Neural-network predictions:

crystal	theory	remark	electron barrier [eV]
monolayer BiOCl on ZrSiTe	ML-r²SCAN+rVV10 with HSE06 band edges	this method failed a lab check	0.21
AuIn2(111)/1L-h-BN junction	ML-r²SCAN+rVV10 with HSE06 band edges	this method failed a lab check	2.69
Sn(101)/1L-PtTe2 junction	ML-r²SCAN+rVV10 with HSE06 band edges	this method failed a lab check	0.70
monolayer ZrS3 on AuIn2(111)	ML-r²SCAN+rVV10 with HSE06 band edges	this method failed a lab check	0.10